At the ML-HSE06 level, rhombohedral Hf₃Ga₂O₇ in R3m, No. 160 shows a predicted band gap of 2.1 eV.